| Compound | Symmetry | Theory | Result |
|---|---|---|---|
| LaCuAl | Pnma | ML-r²SCAN | colour CIELAB (L*) 80.9 |
| In6SbP2S3 | C2/m, #12 | ML-r²SCAN | states at Fermi level with spin-orbit coupling 0.232 per eV per atom |
| Ta2WNb | P4/mmm, #123 | ML-r²SCAN | interband ε2 (2 eV) 13.1 |
| Ti2NiAgAu2Al2 | P4/nmm, #129 | ML-r²SCAN | interband ε2 (2 eV) 14.8 |